# Values estimated by a neural network for possibly hypothetical materials (not calculations)

Within ML-r2SCAN with HSE06 band edges, Ni2In3/O-terminated diamond (001) (remark: this method failed a lab check) is found to have an electron barrier of 3.38 eV.

RhPb/InP (001) was studied in ML-r2SCAN with HSE06 band edges (remark: this method failed a lab check), where its electron barrier equals 0.40 eV.

Within ML-r2SCAN with HSE06 band edges, NbH2 on GaN(0001) (remark: this method failed a lab check) is found to have an electron barrier of 1.13 eV.

Within ML-r2SCAN with HSE06 band edges, RhSn2/Si (110) (remark: this method failed a lab check) is found to have an electron barrier of 0.64 eV.

Within ML-r2SCAN with HSE06 band edges, ZrB2/AlGaAs2 (110) (remark: this method failed a lab check) is found to have an electron barrier of 0.72 eV.

Within ML-r2SCAN with HSE06 band edges, YIn/SiGe (110) (remark: this method failed a lab check) is found to have an electron barrier of 0.60 eV.

Within ML-r2SCAN with HSE06 band edges, NbRh3/Si (111), with interfacial P (remark: this method failed a lab check) is found to have an electron barrier of 0.61 eV.

CuGa2 on Si(110) was studied in ML-r2SCAN with HSE06 band edges (remark: this method failed a lab check), where its electron barrier equals 0.69 eV.

Within ML-r2SCAN with HSE06 band edges, Pt3Sn/SiGe (110) (remark: this method failed a lab check) is found to have an electron barrier of 0.80 eV.

PtTe/ZnO (000-1) was studied in ML-r2SCAN with HSE06 band edges (remark: this method failed a lab check), where its electron barrier equals 1.60 eV.

Within ML-r2SCAN with HSE06 band edges, Ca on ZnO(0001) (remark: this method failed a lab check) is found to have an electron barrier of -0.03 eV.

PdIn/ZnSe (110) was studied in ML-r2SCAN with HSE06 band edges (remark: this method failed a lab check), where its electron barrier equals 1.09 eV.